A fitted model's guesses for real and hypothetical materials

Pr2O2Te (103) with a Ti3Al (0001) overlayer by ML-r2SCAN+rVV10 (remark: this method failed a lab check) => work of separation 1.87 J/m²
hexagonal GaN (11-20) with a P2O5 (100) overlayer by ML-r2SCAN+rVV10 (remark: this method failed a lab check) => work of separation 0.31 J/m²
Im-3m Fe(110) on Pnma TiSi(001), fit 3 by ML-r2SCAN+rVV10 (remark: this method failed a lab check) => work of separation 3.74 J/m²
Cu3PSe4 (110) with a Si3Ge (112) [diamond structure (110)] overlayer by ML-r2SCAN+rVV10 (remark: this method failed a lab check) => work of separation 1.25 J/m²